an ML model of a dielectric-dependent hybrid + SOC predicts that the SrZr0.5Sn0.5O3/KNbO3 heterojunction, coherently strained to (001)-oriented SrTiO3 (remark: this method failed a lab check) has a conduction band offset Ec(second layer) − Ec(first layer) of -3.44 eV.

an ML model of a dielectric-dependent hybrid + SOC predicts that the La0.5Bi0.5InO3/SrSnO3 heterojunction, coherently strained to (001)-oriented KTaO3 (remark: this method failed a lab check) has a conduction band offset Ec(second layer) − Ec(first layer) of -1.02 eV.

an ML model of a dielectric-dependent hybrid + SOC predicts that the β-Al0.5In0.5GaO3/β-(Al0.375Ga0.625)2O3 heterojunction, coherently strained to (−201)-oriented β-Ga2O3 (remark: this method failed a lab check) has a conduction band offset Ec(second layer) − Ec(first layer) of 0.48 eV.

an ML model of a dielectric-dependent hybrid + SOC predicts that the NaSbO3/LaSc0.25Y0.75O3 heterojunction, coherently strained to (001)-oriented NdGaO3 (remark: this method failed a lab check) has a conduction band offset Ec(second layer) − Ec(first layer) of 3.95 eV.

an ML model of a dielectric-dependent hybrid + SOC predicts that the NaSbO3/CaHfO3 heterojunction, coherently strained to (001)-oriented LSAT (remark: this method failed a lab check) has a conduction band offset Ec(second layer) − Ec(first layer) of 3.65 eV.

an ML model of a dielectric-dependent hybrid + SOC predicts that the β-Al1.25In0.5Ga0.25O3/β-(Al0.25Ga0.75)2O3 heterojunction, coherently strained to (−201)-oriented β-Al0.25Ga1.75O3 (remark: this method failed a lab check) has a conduction band offset Ec(second layer) − Ec(first layer) of -0.24 eV.

an ML model of a dielectric-dependent hybrid + SOC predicts that the Sr0.5Pb0.5HfO3/BaSn0.5Ge0.5O3 heterojunction, coherently strained to (001)-oriented Ba0.5Pb0.5TiO3 (remark: this method failed a lab check) has a conduction band offset Ec(second layer) − Ec(first layer) of -2.99 eV.

an ML model of a dielectric-dependent hybrid + SOC gives the β-AlIn0.5Ga0.5O3/β-AlIn0.25Ga0.75O3 heterojunction, coherently strained to (010)-oriented β-Al1.5In0.5O3 (remark: this method failed a lab check) a conduction band offset Ec(second layer) − Ec(first layer) of 0.61 eV.

an ML model of a dielectric-dependent hybrid + SOC gives the LaAl0.25Lu0.75O3/LaGa0.5In0.5O3 heterojunction, coherently strained to (001)-oriented CaZr0.75Ti0.25O3 (remark: this method failed a lab check) a conduction band offset Ec(second layer) − Ec(first layer) of -1.50 eV.

an ML model of a dielectric-dependent hybrid + SOC predicts that the SrTiO3/NaTa0.25Sb0.75O3 heterojunction, coherently strained to (001)-oriented PrScO3 (remark: this method failed a lab check) has a conduction band offset Ec(second layer) − Ec(first layer) of -0.58 eV.

an ML model of a dielectric-dependent hybrid + SOC gives β-Al0.75Ga1.25O3/β-Al0.5In0.25Ga1.25O3 on β-Al1.5Ga0.5O3(001) (remark: this method failed a lab check) a conduction band offset Ec(second layer) − Ec(first layer) of -0.58 eV.

an ML model of a dielectric-dependent hybrid + SOC gives SrZr0.25Sn0.75O3/SrGeO3 on KNbO3(001) (remark: this method failed a lab check) a conduction band offset Ec(second layer) − Ec(first layer) of -2.70 eV.

an ML model of a dielectric-dependent hybrid + SOC predicts that β-Al0.25In0.25Ga1.5O3/β-In0.25Ga1.75O3 on β-Al0.75Ga1.25O3(010) (remark: this method failed a lab check) has a conduction band offset Ec(second layer) − Ec(first layer) of -0.24 eV.

an ML model of a dielectric-dependent hybrid + SOC predicts that β-Al0.75Ga1.25O3/β-In0.25Ga1.75O3 on β-AlGaO3(−201) (remark: this method failed a lab check) has a conduction band offset Ec(second layer) − Ec(first layer) of -0.73 eV.

an ML model of a dielectric-dependent hybrid + SOC gives the β-Al0.5In0.25Ga1.25O3/β-Al0.75In0.25GaO3 heterojunction, coherently strained to (−201)-oriented β-AlIn0.5Ga0.5O3 (remark: this method failed a lab check) a conduction band offset Ec(second layer) − Ec(first layer) of 0.23 eV.

an ML model of a dielectric-dependent hybrid + SOC gives the LaAl0.75Sc0.25O3/SrSnO3 heterojunction, coherently strained to (001)-oriented CaTiO3 (remark: this method failed a lab check) a conduction band offset Ec(second layer) − Ec(first layer) of -1.97 eV.

an ML model of a dielectric-dependent hybrid + SOC gives BaZr0.75Ti0.25O3/KTaO3 on Ba0.5Pb0.5Hf0.75Sn0.25O3(001) (remark: this method failed a lab check) a conduction band offset Ec(second layer) − Ec(first layer) of -0.54 eV.

an ML model of a dielectric-dependent hybrid + SOC gives the β-Al0.75In0.5Ga0.75O3/β-Al1.5In0.25Ga0.25O3 heterojunction, coherently strained to (010)-oriented β-Ga2O3 (remark: this method failed a lab check) a conduction band offset Ec(second layer) − Ec(first layer) of 1.03 eV.

an ML model of a dielectric-dependent hybrid + SOC predicts that the NaTaO3/LaAlO3 heterojunction, coherently strained to (001)-oriented GdScO3 (remark: this method failed a lab check) has a conduction band offset Ec(second layer) − Ec(first layer) of 1.33 eV.

an ML model of a dielectric-dependent hybrid + SOC predicts that β-Al1.5In0.25Ga0.25O3/β-Al0.75In0.25GaO3 on β-Al0.5Ga1.5O3(010) (remark: this method failed a lab check) has a conduction band offset Ec(second layer) − Ec(first layer) of -0.47 eV.

an ML model of a dielectric-dependent hybrid + SOC predicts that Sr0.5Pb0.5HfO3/NaTa0.75Nb0.25O3 on La0.5Bi0.5ScO3(001) (remark: this method failed a lab check) has a conduction band offset Ec(second layer) − Ec(first layer) of -1.23 eV.

an ML model of a dielectric-dependent hybrid + SOC gives KNbO3/BaSnO3 on KTa0.5Sb0.5O3(001) (remark: this method failed a lab check) a conduction band offset Ec(second layer) − Ec(first layer) of 0.15 eV.

an ML model of a dielectric-dependent hybrid + SOC predicts that the Sr0.5Ca0.5TiO3/Ba0.5Pb0.5Zr0.5Ge0.5O3 heterojunction, coherently strained to (001)-oriented SrZr0.5Sn0.5O3 (remark: this method failed a lab check) has a conduction band offset Ec(second layer) − Ec(first layer) of 1.29 eV.

an ML model of a dielectric-dependent hybrid + SOC gives the Ba0.5Pb0.5Hf0.25Sn0.75O3/Sr0.5Pb0.5Sn0.75Ti0.25O3 heterojunction, coherently strained to (001)-oriented Sr0.5Pb0.5ZrO3 (remark: this method failed a lab check) a conduction band offset Ec(second layer) − Ec(first layer) of 0.08 eV.

an ML model of a dielectric-dependent hybrid + SOC gives the β-Al1.25In0.25Ga0.5O3/β-(Al0.75Ga0.25)2O3 heterojunction, coherently strained to (010)-oriented β-Al0.25Ga1.75O3 (remark: this method failed a lab check) a conduction band offset Ec(second layer) − Ec(first layer) of 0.76 eV.

an ML model of a dielectric-dependent hybrid + SOC gives SrSnO3/LaScO3 on PbSnO3(001) (remark: this method failed a lab check) a conduction band offset Ec(second layer) − Ec(first layer) of 2.56 eV.

an ML model of a dielectric-dependent hybrid + SOC gives the NaTaO3/KTaO3 heterojunction, coherently strained to (001)-oriented AgNbO3 (remark: this method failed a lab check) a conduction band offset Ec(second layer) − Ec(first layer) of -0.47 eV.

an ML model of a dielectric-dependent hybrid + SOC gives the AgNbO3/SrZrO3 heterojunction, coherently strained to (001)-oriented BaSnO3 (remark: this method failed a lab check) a conduction band offset Ec(second layer) − Ec(first layer) of 2.47 eV.

an ML model of a dielectric-dependent hybrid + SOC gives CaZrO3/LaAl0.5Sc0.5O3 on PbSnO3(001) (remark: this method failed a lab check) a conduction band offset Ec(second layer) − Ec(first layer) of 0.54 eV.

an ML model of a dielectric-dependent hybrid + SOC gives the CaZr0.75Ti0.25O3/LaAl0.75In0.25O3 heterojunction, coherently strained to (001)-oriented SrTiO3 (remark: this method failed a lab check) a conduction band offset Ec(second layer) − Ec(first layer) of 1.44 eV.

an ML model of a dielectric-dependent hybrid + SOC predicts that the SrTi0.25Ge0.75O3/BiGa0.25Sc0.75O3 heterojunction, coherently strained to (001)-oriented SrTiO3 (remark: this method failed a lab check) has a conduction band offset Ec(second layer) − Ec(first layer) of 0.32 eV.

an ML model of a dielectric-dependent hybrid + SOC gives LaAl0.75Y0.25O3/Sr0.5Pb0.5TiO3 on SrTiO3(001) (remark: this method failed a lab check) a conduction band offset Ec(second layer) − Ec(first layer) of -2.73 eV.